Machine-learning estimates, not calculations

* wurtzite AlN (space group P63mc), nearest-neighbor pair of an extra, interstitial lithium atom and tin replacing an aluminum atom: surrogate HSE06 (remark: shallow levels aren't counted) distance of the 0/-1 level below the conduction band 0.18 eV
* β-Ga2O3, interstitial Li next to interstitial N: surrogate HSE06 (remark: shallow levels aren't counted) charge transition level (+2/+1) below the conduction band minimum 2.19 eV
* cubic GaAs, arsenic on the gallium site next to substitutional titanium on the gallium sublattice: ML-HSE06 (remark: shallow levels aren't counted) +1/0 thermodynamic level below the CBM 0.5 eV
* rutile SnO2, La occupying one Sn site immediately neighbouring interstitial Mn: ML-estimated HSE06 (remark: shallow levels aren't counted) transition level below conduction band (+3/+2) 2.07 eV
* α-Al2O3 (space group R-3c), Cu_Al substitution paired with a nitrogen atom at an interstitial site: ML-estimated HSE06 (remark: shallow levels aren't counted) transition level below conduction band (+3/+2) 7.98 eV
* InGaZnO4 (space group P2/m), substitutional W on the In sublattice beside a B atom occupying an In site, an ordered alloy: surrogate HSE06 (remark: shallow levels aren't counted) transition level below conduction band (+2/+1) 0.23 eV
* zircon (ZrSiO4), C occupying one Si site next to substitutional C on the O site: ML-predicted HSE06 (remark: shallow levels aren't counted) distance of the +6/+4 level below the conduction band 5.1 eV
* 2H-WS2 (space group P63/mmc), extra, interstitial lithium atom beside interstitial iron: estimated HSE06 (remark: shallow levels aren't counted) +2/+1 level below the conduction band minimum 0.77 eV
* cubic Y2O3 (space group Ia-3), Sn_Y-Cu_i pair: ML-predicted HSE06 (remark: shallow levels aren't counted) +2/0 thermodynamic level below the CBM 2.11 eV
* β-Si3N4, Ti_Si-Y_Si pair: ML-estimated HSE06 (remark: shallow levels aren't counted) -2/-3 transition level relative to the CBM (downward) 0.04 eV
* monoclinic ZrO2, In occupying one Zr site immediately neighbouring substitutional Ta on the Zr site: ML-predicted HSE06 (remark: shallow levels aren't counted) depth of the +2/+1 level below the CBM 4.93 eV
* wurtzite GaN, titanium in place of one gallium atom beside a Cd_Ga substitution: estimated HSE06 (remark: shallow levels aren't counted) +1/0 transition level relative to the CBM (downward) 3.14 eV